Estimated by a model fitted to DFT

Task: estimate the ML-estimated hybrid DFT (HSE06) result for Mg on Mo's site next to interstitial Cu in 2H-MoS2 in P63/mmc (remark: shallow levels aren't counted).
Answer: transition level above valence band (0/-1) 0.19 eV

Q: What does ML-predicted hybrid DFT (HSE06) give for an As–Hf defect pair (AsO–HfY) in C-type yttrium(III) oxide (remark: shallow levels aren't counted)?
A: The transition level above valence band (+4/+3) is 1.47 eV.

Task: estimate the estimated hybrid DFT (HSE06) result for an Al–Zn defect pair (AlSi–ZnSi) in low quartz (silicon dioxide) (remark: shallow levels aren't counted).
Answer: transition level above valence band (0/-1) 1.7 eV

Task: estimate the ML-hybrid DFT (HSE06) result for a Sb–Te defect pair (SbLa–TeO) in A-lanthanum(III) oxide (remark: shallow levels aren't counted).
Answer: transition level above valence band (-2/-4) 5.25 eV

Q: What does estimated hybrid DFT (HSE06) give for an As–Ti defect pair (AsHf–TiHf) in monoclinic hafnium dioxide (remark: shallow levels aren't counted)?
A: The transition level above valence band (-1/-2) is 3.93 eV.

Q: What does ML-estimated hybrid DFT (HSE06) give for a Ge–N defect pair (GeAl–NO) in theta-aluminium oxide (remark: shallow levels aren't counted)?
A: The transition level above valence band (+1/0) is 1.5 eV.

Task: estimate the surrogate hybrid DFT (HSE06) result for Na on Ce's site next to interstitial Cl in ceria (CeO2) in Fm-3m (remark: shallow levels aren't counted).
Answer: transition level above valence band (+1/0) 0.74 eV

Task: estimate the ML-estimated hybrid DFT (HSE06) result for a S–Se defect pair (SO–SeO) in rutile stannic oxide in P4₂/mnm (remark: shallow levels aren't counted).
Answer: transition level above valence band (+4/+2) 0.8 eV

Task: estimate the ML-hybrid DFT (HSE06) result for Pd on C's site next to interstitial O in C in Fd-3m (remark: shallow levels aren't counted).
Answer: transition level above valence band (0/-1) 3.19 eV

Q: What does ML-hybrid DFT (HSE06) give for a Sb–vacancy defect pair (SbB–VB) in BN (boron nitride) in F4̄3m (remark: shallow levels aren't counted)?
A: The transition level above valence band (-1/-2) is 5.34 eV.

Task: estimate the ML-estimated hybrid DFT (HSE06) result for a Be–Cl defect pair (BeAl–ClN) in AlN (aluminium nitride) (remark: shallow levels aren't counted).
Answer: transition level above valence band (+1/-1) 5.32 eV

Task: estimate the ML-hybrid DFT (HSE06) result for Na on Zr's site next to a vacancy of Si in ZrSiO4 in I41/amd (remark: shallow levels aren't counted).
Answer: transition level above valence band (-3/-4) 3.3 eV

Q: What does estimated hybrid DFT (HSE06) give for a defect pair of a vacancy on the carbon sublattice and carbon-site manganese in 4H-carborundum in P63mc (remark: shallow levels aren't counted)?
A: The transition level above valence band (+2/+1) is 0.92 eV.

Q: What does ML-predicted hybrid DFT (HSE06) give for a Ga–W defect pair (GaZr–WZr) in monoclinic zirconium oxide in P2₁/c (remark: shallow levels aren't counted)?
A: The transition level above valence band (+3/+2) is 0.17 eV.

Task: estimate the ML-hybrid DFT (HSE06) result for a Na–Be defect pair (Na_Ga–Beᵢ) in GaN (gallium(III) nitride) (remark: shallow levels aren't counted).
Answer: transition level above valence band (+1/0) 0.41 eV

Q: What does ML-estimated hybrid DFT (HSE06) give for P on O's site next to Sc on Zn's site in InGaZnO4 in P2/m (an ordered alloy) (remark: shallow levels aren't counted)?
A: The transition level above valence band (+2/0) is 1.69 eV.